Throughout this document, values are a machine-learned model's estimates of what the named functional would produce, not calculations or measurements. Some random noise has been added.

Modelling Pt at an interstitial site at the plane of contact between ZrSi2 and SiGe(110) (remark: an idealized interface) with ML-estimated r2SCAN, one finds that the interface segregation energy (referenced to the dopant inside the semiconductor, negative if the best interface site attracts it) is -2.49 eV.
The table lists the ML-estimated r2SCAN segregation energy (dopant energy at the best interface site minus that inside the semiconductor) for substitutional Ge where LaOs2 (relaxed from COD 1537874) meets Si(111) (remark: an idealized interface) as -0.24 eV.
[ML-estimated r2SCAN+rVV10] The relaxed adhesion energy (work per area to split the interface, minimized over which surface keeps the impurity) for Ag(001) deposited over H at 1 monolayer coverage on ZnO(10-10) (wurtzite structure) (remark: this method failed a lab check: a work of adhesion's change between two substrates) is 0.7 J/m2.
Within ML-estimated HSE06, the pair stabilization energy (energy saved by combining two neutral defects into a neutral complex) for the nearest-neighbour pair of the vanadium interstitial and an interstitial S atom in litharge-type SnO comes to -0.53 eV.
If you need the neutral-pair binding energy for interstitial Pd paired with substitutional Si at nearest-neighbour distance in germanium, ML-estimated HSE06 gives 0.4 eV.
For the incremental interstitial binding energy of an extra Au atom between lattice sites trapped by a cluster of two C substituted next to a vacancy in Si (remark: all defects neutral), ML-estimated HSE06 yields 5.1 eV.
As for the Na(110)/Si-ended CoSi(111) (FeSi structure) junction incorporating H at a dose of 1.1e15 cm^-2 (remark: this method has passed no lab check, and failed one on pairs that react), the separation energy per unit area (after relaxation, impurity kept on the side that minimizes the energy) with ML-estimated r2SCAN+rVV10 comes out at 1.43 J/m2.
The ML-estimated HSE06 prediction for the association energy (energy released on pairing, with all species neutral) of vanadium at an interstitial site paired with Sn at a site normally held by Si at nearest-neighbour distance in Si is 0.8 eV.
In the case of Mg on the Ge sublattice sitting between the amorphous La0.6Al0.4O1.5 film and the Ge(001) surface (remark: an idealized interface; a learned potential made the glass), the best-site segregation energy (interface minus semiconductor interior) from ML-estimated r2SCAN is -2.75 eV.
Property: relaxed separation work; system: the interface between Al(001) and NaF(110) (rock salt structure) containing 9.0e14 atoms/cm² of C (remark: this method failed a lab check: a work of adhesion's change between two substrates); ML-estimated r2SCAN+rVV10 value: 0.88 J/m2.
Our ML-estimated r2SCAN+rVV10 estimate of the relaxed work of separation for Pd(111) deposited over Mg at 1/3 monolayer coverage on B-type pentoxide-type Nb2O5(111) (remark: this method failed a lab check: a work of adhesion's change between two substrates) is 2.0 J/m2.
Estimated segregation energy per atom (most stable interface position minus a position inside the semiconductor) for substitutional Bi placed at the ScCu-on-Si(001) interface (remark: an idealized interface) (ML-estimated r2SCAN): about -1.3 eV.
